Estimates, from a fitted model

# ML-estimated bulk modulus B [GPa]; ML-estimated volume per atom V₀ [Å³]
Ag$_{0.96}$Sb$_{0.04}$ is 101, 17.4
ErAsO4 is 144, 12.8
MnZnRh (P-62m) is 137, 14.2
ErCoPt is 149, 16.9
Hf$_{6}$MnSiC$_{4}$ is 192, 14.1
SrAu$_{3}$Si is 88, 21
Li$_{2}$O$_{4}$Os (P-62m) is 70, 9.9
tellurium disulfide is 16.3, 26
Ge$_{5}$O$_{4}$S is 38.4, 17.1
KMg$_{2}$Sb$_{2}$ is 27.3, 31
Al0.752Ta0.048Co6.32W0.88 is 212, 11.6
NH$_{4}$As$_{4}$O$_{6}$Cl is 25.0, 13.1
CoSbPb2O6 is 126, 12.8
cubic Ru4CeSe12 (Im-3, No. 204) is 95, 20
cesium hexafluorotantalate is 12.6, 18.0
Sr$_{2}$CrCu$_{2}$Se$_{2}$O$_{2}$ is 71, 16.6
HoSe$_{0.8}$S$_{0.2}$F is 83, 19.4
B$_{0.67}$C$_{0.42}$O$_{0.58}$ is 48.3, 10.8
TeO is 33.5, 18.9
YZr$_{2}$HS$_{6}$ is 49.9, 21
YbPdAu$_{2}$ is 127, 17.9
V3Zn2C is 169, 12.5
YCo is 78, 20
chromium diarsenide is 121, 16.1
NdMoClO$_{3}$ is 83, 15.5
RbPrO$_{2}$ is 75, 18.9
Cs$_{2}$CdO$_{2}$ is 34.0, 24
FeAg$_{6}$C$_{2}$S$_{2}$O$_{4}$ is 52, 15.3
Ti(WO$_{4}$)$_{2}$ is 79, 16.6
Fe1.56Mg0.44SiO4 is 144, 10.6
K2AlTe is 17.3, 37